Properties predicted by machine learning for possibly hypothetical materials (not first-principles results):

crystal & functional & remark & unrelaxed work of separation [J/m²] \\
\hline
Mo3Mg on top of a-Al2O3 & ML-r2SCAN meta-GGA & a learned potential made the glass & 1.86 \\
crystalline Mo3VC4 on amorphous ZrO2 & ML-r2SCAN meta-GGA & a learned potential made the glass & 1.38 \\
WSc on top of a-SiO2 & ML-r2SCAN meta-GGA & a learned potential made the glass & 3.27 \\
Au3Ta on top of a-ZrO2 & ML-r2SCAN meta-GGA & a learned potential made the glass & 1.03 \\
crystalline AgPt on amorphous ZrO2 with 4.5 O/nm² between them & ML-r2SCAN meta-GGA & a learned potential made the glass & 2.37 \\
crystalline TiNbN2 on top of a-Al2O3 & ML-r2SCAN meta-GGA & a learned potential made the glass & 1.28 \\
HfV on top of a-ZrO2 & ML-r2SCAN meta-GGA & a learned potential made the glass & 4.37 \\
Ti3Nb on top of a-Al2O3 & ML-r2SCAN meta-GGA & a learned potential made the glass & 3.92 \\
Nb3Pt on amorphous ZrO2 with 4.5 O/nm² between them & ML-r2SCAN meta-GGA & a learned potential made the glass & 3.60 \\
crystalline NbNiN2 on top of a-Al2O3 & ML-r2SCAN meta-GGA & a learned potential made the glass & 1.42 \\
crystalline Zr3HfN4 on amorphous HfSiO4 & ML-r2SCAN meta-GGA & a learned potential made the glass & 1.30 \\
W3Ta on top of a-HfO2, interfacial oxygen 4.5 nm⁻² & ML-r2SCAN meta-GGA & a learned potential made the glass & 3.41 \\